Estimates, from a fitted model

For each compound: ML-estimated static relative permittivity; ML-estimated coefficient of linear thermal expansion [10⁻⁶/K]; ML-estimated thermal conductivity [W/(m K)]; ML-estimated Youngs modulus [GPa]; ML-estimated band gap [eV]
Mg0.97Mn0.03O: 10 12 22.2 300 5.91
Gd3Sc2Tm3S12: 20 11 1.16 90 1.86
HO2: 4.3 34 3.01 20 3.19
Al2O7Si2: 6.3 3.8 9.7 230 8.30
Sr4PrY3O10: 19 10 1.29 150 5.24
WSeO4: 16 14 2.49 69 3.15
Cs5Mo5H3S14: 9 25 1.41 25 1.64
cubic Be0.1Mg0.9O (#225): 10 11 16.3 300 7.70
N0.02S0.98: 6.1 31 2.01 15 2.71
B6Ca3ClO10: 8.0 11 3.76 110 6.57
CdWS4: 10 12 2.04 35 2.24
CuLaAlO4 (I4/mmm): 18 11 4.55 220 2.15
NaSrVO4: 10 15 2.51 80 3.67
orthorhombic MnPbO3 (#61): 68 9 2.14 120 1.73
GaAs0.92Sb0.08: 13 6.2 15.4 110 1.17
K2Na4Mg2O5: 9 21 2.56 68 3.98
YbTiNbO6: 27 6.8 2.93 200 3.85
Nd0.9Sm0.1ClO: 13 16 2.11 100 4.64
MnSiP2: 14 6.2 12.5 110 1.54
SrMg2GaN3: 14 10 3.75 170 2.66
Ba4Ta4AlAsO18: 20 8 1.30 150 4.10
Ba2Dy0.9La0.1NbCe0.018O6.04: 42 7.5 2.35 190 3.79
Sr3NdNb3V2O17: 20 8 1.37 110 2.99
Ca2V2NiBi2O11: 17 11 1.56 100 2.08